Surrogate-model predictions for known or invented materials:

With ML-r2SCAN+rVV10, we obtain for CuPd(110) on CaTiO3(100) (orthorhombic perovskite structure) (remark: this method failed a lab check) an interfacial cleavage energy of 1.1 J/m^2.

With ML-r2SCAN+rVV10, we obtain for LaInO3(100) with a Sn(100) overlayer (remark: this method failed a lab check) an interfacial cleavage energy of 1.0 J/m^2.

With ML-r2SCAN+rVV10, we obtain for Ta2B(101) with an Os(0001) overlayer (remark: this method failed a lab check) an interfacial cleavage energy of 5.4 J/m^2.

With ML-r2SCAN+rVV10, we obtain for NiSi2(111) with a Co(0001) overlayer (remark: this method failed a lab check) an interfacial cleavage energy of 3.5 J/m^2.